ML estimates for real and hypothetical materials:

crystal  space group  case  theory  remark  result
Ta3Ti–ZrO2 interface  -  -  ML-DFT-r2SCAN  a learned potential made the glass; this method failed a lab check  effective work function of the metal on the dielectric 3.87 eV
CaCo7Ni3Ag7Se18  C2/c  (102) surface, from the bulk band edges  ML-DFT-HSE06  -  IP 5.57 eV